Surrogate-model predictions

Compound & Symmetry & System & Functional & Migration barrier [eV] \\
\hline
F₃Y & No. 62 & interstitial B (Bᵢ) diffusion, orthorhombic, q = +1 & estimated r²SCAN & 0.99 \\
Ag & Fm-3m & F migration by the interstitial mechanism, fcc & ML-predicted r²SCAN & 0.3 \\
BN & F-43m & Ca migration by the interstitial mechanism, zinc-blende, charge +2 & ML-predicted HSE & 2.17 \\
SnO2 & P42/mnm & Fe migration by the vacancy mechanism, rutile, on Sn's site, paired with a vacancy of Sn, charge -3 & surrogate r²SCAN & 2.85 \\
AlN & No. 186 & interstitial Ag (Agᵢ) diffusion, wurtzite, q = 0 & ML-estimated HSE & 0.68 \\
C & Fd-3m & Bi migration by the interstitial mechanism, diamond-cubic, charge 0 & estimated r²SCAN & 5.59 \\
AsB & No. 216 & interstitial Pd (Pdᵢ) diffusion, zinc-blende, q = 0 & ML-predicted r²SCAN & 0.99 \\
O₃SrTi & No. 140 & interstitial Ni (Niᵢ) diffusion, tetragonal, q = 0 & ML-estimated r²SCAN & 1.31 \\
GaInO₄Zn & No. 10 & interstitial B (Bᵢ) diffusion, ordered crystalline, q = +1 & ML-predicted r²SCAN & 1.27 \\
FOY & No. 166 & interstitial Pt (Ptᵢ) diffusion, rhombohedral, q = +1 & ML-estimated HSE & 1.55 \\
InP & F-43m & Al migration by the vacancy mechanism, zinc-blende, on In's site, paired with a vacancy of In, charge -3 & ML-estimated HSE & 2.37 \\
Cu₂O & No. 224 & interstitial B (Bᵢ) diffusion, cuprite, q = +1 & surrogate r²SCAN & 0.97 \\